Machine-learning estimates, not calculations

With ML-predicted r2SCAN+rVV10, we obtain for CsCl-type PrHg(111) grown on cubic ZrRu(110) a work of separation per unit area of 2.63 J m⁻².
Calculations on body-centered tetragonal In(001) grown on tetragonal Zr9S2(001) with ML-predicted r2SCAN+rVV10 yield a work of separation per unit area of 2.75 J m⁻².